crystal & space group & theory & remark & result \\
\hline
Zn$_6$SmGa & No. 5 & ML-r2SCAN meta-GGA & 4f levels left out & predicted band gap 0.00 eV \\
Be$_2$CsPH$_2$ & No. 15 & ML-r2SCAN meta-GGA & - & bulk modulus 26.4 GPa \\